Machine-learning estimates, not calculations

According to ML-HSE, the Co–Y complex (Co_i–Y_Hf) in m-hafnium oxide has a binding energy E_b (positive = bound) for Y_Hf^{-} + Co_i^{-} → (Y_Hf-Co_i)^{2-} of 0.05 eV.

According to surrogate HSE, the N–Cl complex (N_i–Cl_Si) in 4H-silicon carbide in P6_3mc, No. 186 has a binding energy E_b (positive = bound) for Fermi energy at the valence band edge of 0.29 eV.

At the surrogate HSE level, the Zn–W complex (ZnZr–WZr) in monoclinic zirconia shows a binding energy E_b (positive = bound) for Fermi energy at the conduction band edge of -0.18 eV.